Cd₂LaSi₂ (I4/mmm) by ML-DFT-r2SCAN (remark: without LO-TO splitting) → highest zone-center phonon 389 cm⁻¹
AuSbO (C2/c) by ML-DFT-r2SCAN (remark: without LO-TO splitting) → highest zone-center phonon 564 cm⁻¹
CsOH (Cmc21) by ML-DFT-r2SCAN (remark: without LO-TO splitting) → highest zone-center phonon 3559 cm⁻¹
TlCuPO4 (P21) by ML-DFT-r2SCAN (remark: without LO-TO splitting) → highest zone-center phonon 1114 cm⁻¹
ScSiTe₃ (R3̄) by ML-DFT-r2SCAN (remark: without LO-TO splitting) → highest zone-center phonon 502 cm⁻¹
MnCa₂TeO₆ (Fm3̄m) by ML-r2SCAN+U (remark: without LO-TO splitting) → highest zone-center phonon 751 cm⁻¹
Mg3ScO4 (Pnma) by ML-DFT-r2SCAN (remark: without LO-TO splitting) → highest zone-center phonon 613 cm⁻¹
ZrNiSn (zirconium nickel tin) (P6̄2c) by ML-DFT-r2SCAN (remark: without LO-TO splitting) → highest zone-center phonon 234 cm⁻¹
Hg₃Sb₂F₁₈ (P3̄) by ML-r2SCAN+rVV10 (remark: without LO-TO splitting) → highest zone-center phonon 682 cm⁻¹
La4Ru3C5 (C2/m) by ML-DFT-r2SCAN (remark: without LO-TO splitting) → highest zone-center phonon 1115 cm⁻¹
Bi₂AlRaKO₇ (Cm) by ML-DFT-r2SCAN (remark: without LO-TO splitting) → highest zone-center phonon 695 cm⁻¹
BeSiSbAs (I2₁2₁2₁) by ML-r2SCAN+rVV10 (remark: without LO-TO splitting) → highest zone-center phonon 534 cm⁻¹
NaBeF₃ (sodium trifluoroberyllate) (P2₁/c) by ML-DFT-r2SCAN (remark: without LO-TO splitting) → highest zone-center phonon 952 cm⁻¹
NiCTi₅ (P1) by ML-r2SCAN+U+rVV10 (remark: without LO-TO splitting) → highest zone-center phonon 575 cm⁻¹
Ag₃Al₁₁P₆Se₃S₆ (P2/m) by ML-DFT-r2SCAN (remark: without LO-TO splitting) → highest zone-center phonon 533 cm⁻¹
BaSr3Fe2Sb2O12 (Cc) by ML-r2SCAN+U (remark: without LO-TO splitting) → highest zone-center phonon 771 cm⁻¹